Values estimated by a neural network for possibly hypothetical materials

| compound | symmetry | method | bulk resistivity × electron mean free path [×10⁻¹⁶ Ω m²] |
|---|---|---|---|
| Sr3Li6Zn6PdPb4 | Immm | ML-r²SCAN | 28.2 |
| Li8ZrInGe2 | P-1 | ML-r²SCAN | 36.5 |
| Li6S | Cmm2 | ML-r²SCAN | 26.4 |
| Ta5Mo4Mn | P4/mmm | ML-r²SCAN | 8.4 |
| LaSc3Ru | P-1 | ML-r²SCAN | 29.0 |
| MnFeTl4 | P4/mmm | ML-r²SCAN | 16.2 |
| Se4Ga3Co | P4/mmm | ML-r²SCAN | 42.8 |
| Ta5Te8 | P-6m2 | ML-r²SCAN+rVV10 | 53.6 |
| Zr3Pt3In2Ga | Amm2 | ML-r²SCAN | 33.9 |
| Ti2Ru5GeB2 | P4/mbm | ML-r²SCAN | 16.5 |
| LaSi2Pd6 | P4/mmm | ML-r²SCAN | 15.7 |
| Mg3Pt2Si4 | C2/m | ML-r²SCAN | 17.9 |
| Ba2SrPt3Al4 | Pmn21 | ML-r²SCAN | 24.0 |
| MgPt3Sn2 | C2/m | ML-r²SCAN | 19.7 |
| ZrSc5InFe4Ni | P-3m1 | ML-r²SCAN | 21.2 |
| Sr4CaMg2 | R-3m | ML-r²SCAN | 27.6 |